Approximate values from a learned model (not first-principles results).

ML-r2SCAN+rVV10 run on NiGeO3 (No. 12), 300 K finished: isotopically pure lattice thermal conductivity = 23.2 W/(m K)